Machine-learning estimates for real and hypothetical materials (not first-principles results):

When the a-ZrO2/Al3Pd interface is calculated with ML-DFT (r2SCAN) (remark: a learned potential made the glass), the unrelaxed work of separation is 2.01 J/m².

When W3Tc on amorphous ZrO2 is calculated with ML-DFT (r2SCAN) (remark: a learned potential made the glass), the unrelaxed work of separation is 3.07 J/m².

When Ti3Rh on amorphous SiO2 is calculated with ML-DFT (r2SCAN) (remark: a learned potential made the glass), the unrelaxed work of separation is 2.93 J/m².

When Nb3Sc on amorphous SiO2 is calculated with ML-DFT (r2SCAN) (remark: a learned potential made the glass), the unrelaxed work of separation is 3.13 J/m².

When the a-Al2O3/largely disordered MgRu interface, interfacial oxygen 2 nm⁻² is calculated with ML-DFT (r2SCAN) (remark: a learned potential made the glass), the unrelaxed work of separation is 3.61 J/m².

We ran ML-DFT (r2SCAN) on the a-ZrO2/Fe interface (remark: a learned potential made the glass) and found that its unrelaxed work of separation is 2.35 J/m².

When the a-SiO2/Re3Ti interface is calculated with ML-DFT (r2SCAN) (remark: a learned potential made the glass), the unrelaxed work of separation is 2.28 J/m².

We ran ML-DFT (r2SCAN) on the a-Al2O3/Sb3Si interface, interfacial oxygen 2 nm⁻² (remark: a learned potential made the glass) and found that its unrelaxed work of separation is 1.18 J/m².